These calculated values have been blurred a little, so none is exact.

Here the binding energy (positive if they attract) (B_N(-1) + B_N(-1) → B_N–B_N(-2)) for a complex of a B antisite on the N site and a B antisite on the N site (BN–BN) in hexagonal BN is given by approximate PBE0 as 0.63 eV.
Result for Ru with Mn in solid solution (600 K), approximate r2SCAN meta-GGA level, segregation energy at the deepest site: about -0.24 eV.
According to approximate r2SCAN meta-GGA, the solute-vacancy binding energy (positive if they attract) for diffusion of the Ru_{Nb}-V_{Nb} complex in Nb equals about 0.21 eV.
Going by approximate r2SCAN meta-GGA, the free energy of segregation to grain boundaries for Mg in W at 900 K should be about -0.53 eV.
With exchange and correlation described by approximate HSE06 hybrid DFT, the partition energy (inside Al0.25Ga0.75As less inside GaAs) for Se incorporated on the As sublattice at the Al0.25Ga0.75As-on-GaAs(001) interface (1.56×10¹⁴/cm²) is about 0.05 eV.
Entry for Sc in place of Al, Ga or In at the interface of In0.5Al0.5As on In0.5Ga0.5As(001) (1.44×10¹⁴ per cm²): approximate r2SCAN meta-GGA energy relative to the main interface site (in place of Ga, in the eighth atomic layer of In0.5Ga0.5As) = 0.0 eV.
Density functional theory with approximate r2SCAN (VASP, relaxed, k points: 4) puts the shift of the electron barrier for the Se dopant occupying Si site 2 in plane 2 of an amorphous Ti0.50Si0.50 contact to Si (2 Ti and 3 Si nearest neighbors, sample 14) at about 0.14 eV.
Note that the approximate HSE06 hybrid DFT binding energy (positive if they attract) (between neutral defects) for a complex of an Al substitutional on Hf and a Sc substitutional on Hf (AlHf–ScHf) in ferroelectric orthorhombic HfO2 (remark: the host may rearrange around Al_Hf–Sc_Hf(0)) is 1.10 eV.
The value we adopt for the approximate HSE06 + SOC segregation energy from the bulk of the In-doped a-Ti0.50Si0.50/Si contact (sample 3, dopant on Si site 4 in plane 3, with 4 Si neighbors) is about -1.3 eV.
Q: What is the approximate r2SCAN meta-GGA binding energy (positive if they attract) (N_O(0) + P_Si(+1) → N_O–P_Si(+1)) for a complex of a N substitutional on O and a P substitutional on Si (NO–PSi) in zircon-type ZrSiO4? A: about 0.26 eV.
Turning to a complex of a Ba substitutional on Hf and a H interstitial (Ba_{Hf}–H_{i}) in monoclinic HfO2, the approximate HSE06 hybrid DFT metastable transition level above valence band (-2/-3) amounts to about 2.55 eV.
With exchange and correlation described by approximate r2SCAN+rVV10 with HSE06 band edges, the valence offset (film less substrate) for Pm-3m SrMnO3(111) on R-3m Ba3P2O8(0001) is 0.1 eV.
This section concerns a MnCoSi contact on Si(110) (remark: this method failed its lab check), whose electron barrier in approximate r2SCAN with HSE06 band edges is 0.27 eV.
